ML-r2SCAN+rVV10 gives SnBa3S4 (space group Pm-3m) a predicted band gap of 0.98 eV. ML-r2SCAN+rVV10 predicts that monolayer SnO on IrO2(110) has a unrelaxed work of separation of 2.11 J/m². ML-DFT (r2SCAN) gives amorphous titanium silicon hafnium oxide (Si/(Ti+Si+Hf) = 0.44, Hf/(Ti+Si+Hf) = 0.12) (remark: a learned potential made the glass) a static dielectric constant of 10.8. ML-hybrid DFT (HSE06) predicts that Ag2Ge (space group Pnma) has a predicted band gap of 0.00 eV. ML-DFT (r2SCAN) predicts that ordered CoRh2Ga0.5Al0.5 (space group P4/mmm) has an energy of formation of -0.50 eV per atom. ML-DFT (r2SCAN) predicts that the ThTaO4 (110) surface (space group I4_1/amd) has an ionization potential of 3.38 eV. ML-DFT (r2SCAN) gives a neutral gallium monovacancy (V_Ga) in Ti2MnGa5 (space group P4/mmm) (gallium-rich environment) a defect formation energy of 1.24 eV. ML-DFT (r2SCAN) predicts that the LaPtGeN (101) surface (space group P4/nmm) has a work function of 2.90 eV. ML-DFT (r2SCAN) gives a pair of Ba_Sr and Sr_Ba antisite defects in ordered Ba0.25Sr0.75O (space group Cmmm) (charge: 0) an energy to exchange two nearby atoms of -0.03 eV. ML-r2SCAN+rVV10 gives CdIn3AsTe4 (space group Pmmn) a mean electron mass of 0.127 electron masses. ML-DFT (r2SCAN) gives a film of PbTi on a-ZrO2, with 4.5 O/nm² at the interface (remark: a learned potential made the glass; this method failed a lab check) an effective work function of 3.84 eV. ML-GW (G₀W₀@r2SCAN) gives Mg4SrO5 (space group C2/m) a predicted band gap of 6.58 eV. ML-HSE06 on a learned potential's paths predicts that magnesium vacancy hopping in SrMg2Zn2Cu2S6 (space group P2_1) (ion charge: 2, path: the easiest) has a migration barrier of 0.92 eV. ML-DFT (r2SCAN) gives the ErZnGa3 (112) surface (space group I-4m2) a surface energy of 0.76 J/m². ML-DFT (r2SCAN) gives ordered Al1.5In1.5ZnS4 (space group Immm) a mean lattice thermal conductivity with one isotope of each element at 300 K by the Boltzmann equation in r2SCAN of 0.99 W/(m K). ML-DFT (r2SCAN) gives a film of Cd3Si on a-Al2O3 (remark: a learned potential made the glass; this method failed a lab check) an effective work function of 3.93 eV.